A fitted model's guesses for possibly hypothetical materials (not calculations):

Calculations on glassy Te94In6 with ML-r²SCAN with HSE06's shift (remark: a learned potential made the glass; this method failed a lab check) yield an estimated Tauc band gap of 0.5 eV.